Machine-learning estimates (not first-principles results)

| Crystal | Space group | Method | Formation energy [eV per atom] |
|---|---|---|---|
| triclinic C26H22N6 | #2 | ML-r2SCAN+rVV10 | 0.05 |